Approximate values from a learned model for real and hypothetical materials.

[ML-r²SCAN+rVV10 with HSE06 band edges] TlAlF4(001) (P4/mmm) grown on LiCl(100) (Fm-3m): valence-band edge of TlAlF4 above that of LiCl = 0.91 eV
[ML-r²SCAN+rVV10 with HSE06 band edges] I41/amd TiO2(101) on Pnma LaFeO3(100): valence-band edge of TiO2 above that of LaFeO3 = -0.84 eV
[ML-r²SCAN+rVV10 with HSE06 band edges] BeS(110) (F-43m) grown on CuGaTe2(110) (I-42d): valence-band edge of BeS above that of CuGaTe2 = -2.06 eV
[ML-r²SCAN+rVV10 with HSE06 band edges] BaZrN2(001) (P4/nmm) grown on LaCuO2(01-12) (R-3m): valence-band edge of BaZrN2 above that of LaCuO2 = 1.51 eV
[ML-r²SCAN+rVV10 with HSE06 band edges] CdTe(110) (F-43m) grown on MoTe2(0001) (P6_3/mmc): valence-band edge of CdTe above that of MoTe2 = -0.31 eV
[ML-r²SCAN+rVV10 with HSE06 band edges] AlGaAs2(001) (P-4m2) [zincblende (100)] grown on PbS(111) (Fm-3m): valence-band edge of AlGaAs2 above that of PbS = 0.03 eV
[ML-r²SCAN+rVV10 with HSE06 band edges] Pnma SrCaSn(100) on Cmc21 CaZnF4(010): valence-band edge of SrCaSn above that of CaZnF4 = 6.40 eV
[ML-r²SCAN+rVV10 with HSE06 band edges] Pnma LaYO3(001) on P-3m1 BaMg2As2(10-11): valence-band edge of LaYO3 above that of BaMg2As2 = -2.34 eV
[ML-r²SCAN+rVV10 with HSE06 band edges] Ba2TiSi2O8(100) (P4bm) grown on La4Ti3O12(0001) (R-3): valence-band edge of Ba2TiSi2O8 above that of La4Ti3O12 = -1.10 eV
[ML-r²SCAN+rVV10 with HSE06 band edges] MgV2O6(001) (C2/m) grown on Cu2WS4(001) (I-42m): valence-band edge of MgV2O6 above that of Cu2WS4 = -1.41 eV
[ML-r²SCAN+rVV10 with HSE06 band edges] La4Ti3O12(0001) (R-3) grown on LiRhO2(10-14) (R-3m): valence-band edge of La4Ti3O12 above that of LiRhO2 = -1.96 eV
[ML-r²SCAN+rVV10 with HSE06 band edges] SiSe2(010) (Ibam) grown on Ca3SnO(110) (Pm-3m): valence-band edge of SiSe2 above that of Ca3SnO = -2.53 eV
[ML-r²SCAN+rVV10 with HSE06 band edges] SrHfO3(001) (Pnma) grown on Cu3NbS4(100) (P-43m): valence-band edge of SrHfO3 above that of Cu3NbS4 = -1.53 eV
[ML-r²SCAN+rVV10 with HSE06 band edges] P-3m1 MgCl2(0001) on P63/mmc InGaO3(11-20): valence-band edge of MgCl2 above that of InGaO3 = -2.18 eV
[ML-r²SCAN+rVV10 with HSE06 band edges] P-43m Cu3TaTe4(100) on P63/mmc BaAgP(11-20): valence-band edge of Cu3TaTe4 above that of BaAgP = -1.07 eV
[ML-r²SCAN+rVV10 with HSE06 band edges] P3121 BaZnO2(10-10) on P63mc MgTe(11-20): valence-band edge of BaZnO2 above that of MgTe = -1.20 eV